Estimated by a model fitted to DFT

compound & space group & case & theory & result \\
\hline
Si & Fd-3m & 0 state of interstitially diffusing Au, diamond-cubic & ML-r2SCAN & migration barrier 0.31 eV \\
SiC & F-43m & vanadium migration by the interstitial mechanism, 3C, charge 0 & ML-HSE06 hybrid DFT & migration barrier 2.57 eV \\
YF3 & Pnma & interstitial Ba carrying total charge +2, orthorhombic & ML-HSE06 & long-range migration barrier 1.56 eV \\
GeO2 & P42/mnm & C atom at an interstitial site in the -2 charge state, rutile & ML-r2SCAN & activation energy for migration 1.6 eV \\